Machine-learning estimates, not calculations

At the ML-estimated HSE06 level, the Ga_i defect and the Hf-on-Ga substitution on neighbouring sites in wurtzite GaN shows a binding energy (positive if they attract) (Hf_Ga(+1) + Ga_i(+1) → Hf_Ga–Ga_i(+2)) of -0.09 eV.
According to ML-predicted HSE06, a complex of Cl in place of one O atom and a K interstitial in monoclinic ZrO2 has a binding energy (positive if they attract) (between neutral defects) of 0.56 eV.
At the ML-HSE06 level, a Na atom occupying an Y site beside a Cu_Y substitution in bixbyite Y2O3 shows a binding energy (Fermi level at mid-gap) of -0.32 eV.
According to ML-predicted HSE06, P on Si's site next to interstitial Si in α-quartz SiO2 has a binding energy with the Fermi level at mid-gap of 0.97 eV.